Estimates from a network trained on simulations for materials that may not exist (not first-principles results):

We ran ML-DFT (r2SCAN) on the TiCo₃–aluminum nitride (0001) interface and found that its interfacial energy σ is 2.4 J m-2.
We ran ML-DFT (r2SCAN) on the Lu₅Si₃–boron phosphide (110) interface and found that its interfacial energy σ is 0.6 J m-2.
We ran ML-DFT (r2SCAN) on the vanadium dihydride–InGaAs₂(110) interface and found that its interfacial energy σ is 1.2 J m-2.
We ran ML-DFT (r2SCAN) on SrGe on InP(001) and found that its interfacial energy σ is -0.4 J m-2.